Estimates for ideal, clean interfaces

KMgF3(110) with a Pt(110) overlayer was studied in estimated r2SCAN+rVV10 (remark: this method failed a lab check: work of separation), where its work of separation equals 0.7 J/m².
Ag2BaS2(0001) with a CoPt(001) overlayer was studied in estimated r2SCAN+rVV10 (remark: this method failed a lab check: work of separation), where its work of separation equals 1.6 J/m².